Estimates, from a fitted model

# ML-estimated formation enthalpy [eV/atom]; ML-estimated shear modulus [GPa]; ML-estimated thermal conductivity [W/(m K)]; ML-estimated volume per atom [Å³ per atom]; ML-estimated bulk modulus [GPa]
VZn$_2$HO$_5$: -1.91 33.8 2.2 11.29 81
Dy-Cd compound DyCd$_3$: -0.33 28.2 35 23.1 63
ytterbium scandium sulfide YbScS$_3$: -2.21 36.6 1.8 21.0 77
molybdenum hydride MoH$_2$: 0.01 80 41 7.04 182
terbium ytterbium telluride TbYbTe$_3$: -1.54 21.9 0.9 31.5 47.7
SbO$_4$: -0.68 35.2 7.2 13.90 41.9
CeSi$_2$O$_6$ (C2/m): -3.31 50 5.6 13.13 97
niobium nitride Nb$_8$N (P4$_2$/mnm): -0.28 64 17 16.49 201